Approximate values from a learned model for real and hypothetical materials (not calculations)

ML-r²SCAN run on glassy cobalt-tantalum-iron-boron (49 at.% Co, 12 at.% Ta, 10 at.% Fe and 29 at.% B) (remark: a learned potential made the glass) finished: formation energy = -0.1 eV/atom